Rough figures, taken from calculations and perturbed at random.

The value we adopt for the approximate hybrid DFT (HSE06) binding energy (positive if they attract) (between neutral defects) of a nearest-neighbor Ge_Si–S_O pair in quartz (silicon dioxide) (P3_221) is about 0.75 eV.
Property: metastable transition level below conduction band (-3/-4); system: a nearest-neighbor Ge_Al–N_i pair in aluminium nitride (remark: the host may rearrange around Ge_Al–N_i(-4); Ge_Al–N_i(-4) may not be converged); approximate hybrid DFT (HSE06) value: about 0.8 eV.
The binding energy (positive if they attract) (between neutral defects) for a nearest-neighbor F_O–Ti_Hf pair in hafnon (hafnium orthosilicate), according to approximate hybrid DFT (HSE06), is 3.95 eV.
The approximate DFT (r2SCAN) number for the segregation energy (from the interior of GaAs) of the B-for-Al or B-for-Ga substitution at the heterointerface of AlAs on (001)-oriented GaAs (1.56×10¹⁴/cm²) is 0.01 eV.
